tetragonal Tc2K4OCl10 in I4/mmm was studied in ML-r2SCAN+rVV10 and HSE06, where its electronic permittivity equals 3.21.

Within an ML model of a learned potential, amorphous Sr57Ta16Ti15Si12 oxide is found to have a density of 4.77 g/cm³.